Crystal & Symmetry & System & Method & Remark & Result \\
\hline
W2MoSe4S2 & P3m1 & - & ML-r2SCAN and r2SCAN+rVV10 & - & electronic permittivity 11 \\
Cu6GaSn & Pmm2 & - & ML-r2SCAN & - & bulk modulus 137 GPa \\
AgMgF$_{3}$ & Pm-3m & - & ML-r2SCAN & without LO-TO splitting & top optical phonon 480 cm⁻¹ \\
bilayer NbRuSe4 & - & - & ML-r2SCAN+rVV10 & this method failed a lab check & work of separation 0.37 J/m² \\
Ag$_{2}$MoO$_{4}$ (silver molybdate) & Pnma & (001) surface plane & ML-r2SCAN & - & ionization potential 6.3 eV \\
Lu2Ti2O7 & P41212 & Lu migration by the vacancy mechanism, charge: 3, path: the easiest & ML-HSE06 on a learned potential's paths & - & migration barrier 2.3 eV \\
Rb$_{8}$Pb$_{3}$HgCl$_{16}$ & P-6 & - & ML-r2SCAN+rVV10 & - & shear modulus 9 GPa \\
amorphous Ni77Ta20W3 & - & - & ML-r2SCAN & a learned potential made the glass & density 11.9 g/cm³ \\